Estimates for ideal, clean interfaces

compound	functional	remark	work of separation [J/m²]
cubic AuZn (110) on top of hexagonal carbon (0001)	ML-estimated r²SCAN+rVV10	-	0.44
vanadium (110)/sodium tantalate (001) stack	ML-estimated r²SCAN+rVV10	this method failed a lab check: a work of adhesion's change between two substrates	2.46
cubic vanadium nitride (100) on top of defect chalcopyrite zinc indium selenide (100)	ML-estimated r²SCAN+rVV10	this method failed a lab check: work of separation	0.54
tetragonal titanium aluminide (110) on top of tetragonal V3B2 (201)	ML-estimated r²SCAN+rVV10	-	4.05
orthorhombic BaPd (010) on top of cubic germanium (100)	ML-estimated r²SCAN+rVV10	this method failed a lab check: work of separation	1.6
cubic Laves phase NdMg2 (100) on top of tetragonal Cu2HgSiTe4 (001)	ML-estimated r²SCAN+rVV10	this method failed a lab check: work of separation	2.09
NaCl-type indium monotelluride (111) on top of cubic niobium-tin (100)	ML-estimated r²SCAN+rVV10	-	2.37
cubic magnesium silicide (110) on top of tetragonal potassium azide (100)	ML-estimated r²SCAN+rVV10	-	0.72
WC-type zirconium monotelluride (10-11) on top of hexagonal magnesium diboride (10-11)	ML-estimated r²SCAN+rVV10	-	2.08
pyrochlore bismuth iridate (110) on top of Mn5Si3-type pentatitanium trisilicide (10-10)	ML-estimated r²SCAN+rVV10	-	5.39
Chevrel-phase Mo3Te4 (01-12) on top of face-centered cubic actinium (111)	ML-estimated r²SCAN+rVV10	-	1.65
face-centered cubic palladium (100) on top of trigonal AgScSe2 (10-12)	ML-estimated r²SCAN+rVV10	this method failed a lab check: work of separation	2.01